Estimates from a network trained on simulations for real and hypothetical materials (not first-principles results):

With an ML model of a dielectric-dependent hybrid + SOC, we obtain for the barium titanate/Ca0.5Pb0.5Sn0.75Ge0.25O3 interface, pseudomorphic on K0.5Ag0.5NbO3(001) (remark: this method failed a lab check) a VBO (BaTiO3 relative to Ca0.5Pb0.5Sn0.75Ge0.25O3) of -0.52 eV.
Calculations on In0.875Al0.125Sb/In0.125Al0.1875Ga0.6875Sb on In0.5Al0.5Sb(001) with ML-HSE06 + SOC (remark: this method failed a lab check) yield a CBO (In0.125Al0.1875Ga0.6875Sb relative to In0.875Al0.125Sb) of -0.01 eV.
With ML-r2SCAN+rVV10, we obtain for Cs3NaTh2S6(111) (C2/m) a VBM depth below vacuum of 4.31 eV.
Calculations on K2Nd3GaCu2Se8 (P-1) with ML-r²SCAN yield a static εr of 13.7.
Calculations on the Zn interstitial (Zn_i) in PO2F (P21) with an ML model of the study of a defect (r2SCAN+rVV10, against HSE06's band edges) (remark: further charges may be stable) yield a ΔHf of the defect at EF = E_VBM + Eg/2 in its most favorable growth limit of 3.00 eV.
Calculations on NaSrHfSbO6(100) (P4/nmm) with ML-r²SCAN yield a surface energy γ of 1.43 J m⁻².
Calculations on the barium titanate/Sr0.5Pb0.5Sn0.75Ge0.25O3 interface, pseudomorphic on CaTiO3(001) with an ML model of a dielectric-dependent hybrid + SOC (remark: this method failed a lab check) yield a VBO (BaTiO3 relative to Sr0.5Pb0.5Sn0.75Ge0.25O3) of -0.42 eV.
Calculations on the cubic iridium(100)/tetragonal yttrium tetraboride (001) interface with ML-r2SCAN+rVV10 (remark: this method failed a lab check) yield a work of separation W_sep of 5.26 J m⁻².
Calculations on CaCr2HfO6 (R3) with ML-r2SCAN+U and HSE06 yield a static εr of 13.6.
With ML-r²SCAN, we obtain for Pt3Os on amorphous Al2O3 with 2 O/nm² between them (remark: a learned potential made the glass; this method failed a lab check) a gate electrode EWF of 5.51 eV.
With ML-r2SCAN+U+rVV10 and HSE06, we obtain for Cs2MgF4 (Pnma) a high-frequency dielectric constant of 2.09.
Calculations on a-H0.45N0.29La0.26 (1.985 g/cm3) with ML-r²SCAN (remark: a learned potential made the glass) yield a static dielectric constant ε0 of 17.1.
With ML-r2SCAN+rVV10, we obtain for the (10-10) surface of Rb2NaInBr4 (P63mc) a surface energy γ of 0.21 J m⁻².
Calculations on the Sn0.0625Ge0.9375/silicon interface, pseudomorphic on Si0.40625Ge0.59375(001) with ML-HSE06 + SOC (remark: this method failed a lab check) yield a CBO (Si relative to Ge0.9375Sn0.0625) of -0.66 eV.
With ML-r²SCAN, we obtain for Sn3Ti on amorphous HfO2 (remark: a learned potential made the glass) an unrelaxed Wad of 1.02 J m⁻².
Calculations on a vacancy on the Ag sublattice (V_Ag) in AgMgGaTe3 (Cc) with an ML model of the study of a defect (r2SCAN+rVV10, against HSE06's band edges) (remark: further charges may be stable) yield a ΔHf of the defect at EF = E_VBM + Eg/2 in its most favorable growth limit of 0.07 eV.
With an ML model of the study of adsorption in HSE06+D4 (starting from r2SCAN's structures), we obtain for Ti5ScN6(10-1) (C2/m) a ΔE_ads of H (HSE06-D4) of 0.12 eV.
Calculations on a-C-Zn (25 at.% Zn, balance C) with ML-r²SCAN (remark: a learned potential made the glass; the modulus is about 15% above a fully relaxed glass's) yield an elastic modulus (E) of 130 GPa.
Calculations on a film of AlAg on amorphous alumina with ML-r²SCAN (remark: a learned potential made the glass; this method failed a lab check) yield a gate electrode EWF of 3.77 eV.
Calculations on a VNi3 contact on InGaP2(110) with ML-r2SCAN with HSE06 band edges (remark: this method failed a lab check) yield an n-SBH of 0.80 eV.
With ML-r²SCAN, we obtain for Y4Zn2IrPt2Rh (Ima2) a bulk modulus B0 of 113 GPa.
Calculations on Cs4Hf2P4Se2S11 (Cmcm) with ML-r2SCAN+rVV10 yield an electron effective mass of 2.06 m₀.
With ML-r2SCAN+rVV10, we obtain for a two-layer MnAs2F12 slab (remark: this method failed a lab check) an ideal work of separation of 0.243 J m⁻².
With ML-HSE, we obtain for Sr2Cu2ThS5 (C2/m) an estimated energy band gap of 1.73 eV.
With ML-r2SCAN+rVV10, we obtain for Fm-3m CoSi2(111) on Fm-3m Fe3Si(111) (remark: this method failed a lab check) a work of separation W_sep of 4.16 J m⁻².
With ML-r2SCAN with HSE06 band edges, we obtain for a Hf3Ge2 contact on aluminum nitride (000-1) (remark: this method failed a lab check) an n-SBH of 2.61 eV.
Calculations on Sc4P3Se (Cmmm) with ML-r2SCAN+rVV10 yield a shear elastic modulus of 72 GPa.
With ML-r2SCAN+U, we obtain for Li3FeO3 (Cc) a shear elastic modulus of 45.6 GPa.
Calculations on amorphous In63Si27Al10 oxide with ML-r2SCAN+rVV10 (remark: a learned potential made the glass) yield a per-atom formation energy of -2.27 eV atom⁻¹.
With ML-HSE, we obtain for Zn on S's site in ZnS (P42/mnm) (remark: further charges may be stable) an ε(0/+1) − Ev of 2.06 eV.
With ML-r²SCAN, we obtain for SnSi2N4 (Fd-3m) (remark: without LO-TO splitting) a maximum zone-center phonon frequency (no LO-TO splitting) of 888 cm-1.
With ML-r²SCAN, we obtain for C11H12N2O (P21) (temp. 300 K) an isotopically pure lattice thermal conductivity of 1.59 W/m-K.